BaLa2Ga2Te3As6 (P21/c)
functional: ML-r²SCAN
r2SCAN electronic dielectric constant: 12.1

Y-Rh-Pt compound Y2RhPt (Amm2)
functional: ML-r²SCAN
bulk elastic modulus: 108 GPa

monolayer WS2–Mg2Nb2O7 interface
functional: ML-r2SCAN with hybrid band edges
remark: a learned potential made the glass; this method failed a lab check
conduction band offset of Mg2Nb2O7 with respect to WS2: 1.12 eV

MgB2(0001) on a MgO(100) substrate, fit 2
functional: ML-r2SCAN+rVV10 with HSE06 band edges
remark: this method failed a lab check
n-type Schottky barrier height: 3.82 eV

Yb2O2(CN2) (P-3m1)
functional: ML-r2SCAN and HSE06
high-frequency relative permittivity: 3.77

glassy silicon tantalum oxynitride (Si0.56Ta0.44O1.157N0.709)
functional: ML-HSE
remark: a learned potential made the glass
estimated Eg (with band tails): 3.23 eV

Rb2NaCoCl6 (Immm), Na migration by the interstitial mechanism, charge: 1, path: the easiest
functional: ML-r2SCAN+U+rVV10 on a learned potential's paths
migration energy: 0.39 eV

MnAl3O6 (P21/c)
functional: ML-HSE
estimated VBM–CBM gap: 2.95 eV

LaTh2SeS3F3 (P-1)
functional: ML-r²SCAN
enthalpy of formation: -3.19 eV per atom

glassy Se0.86Sb0.07Zr0.07
functional: ML-r2SCAN+rVV10
remark: a learned potential made the glass
formation energy: -0.12 eV per atom

amorphous SiO2/HfO2 with an oxide layer of 50% Be and 50% Lu
functional: ML-r²SCAN
remark: a learned potential made the glass; this method failed a lab check; the HfO2 is largely crystalline
Vt shift: -0.130 V

Zr3AuN (Imma), (121) surface
functional: ML-r²SCAN
work function: 3.12 eV

Ca2MgH6O6 (P63mc)
functional: ML-r2SCAN+U+rVV10 and HSE06
high-frequency relative permittivity: 2.59

La4Al2O9 (lanthanum aluminum oxide) (P21/c), Co_Al center
functional: ML-r2SCAN with HSE06 band edges
remark: further charges may be stable
E(+1/0) - E_VBM: 1.75 eV

NaInSO5 (C2/c)
functional: ML-r²SCAN
enthalpy of formation: -1.77 eV per atom

Sc-Zr-Pd compound Sc2ZrPd3 (Cmmm)
functional: ML-r²SCAN
ħω_p: 5.27 eV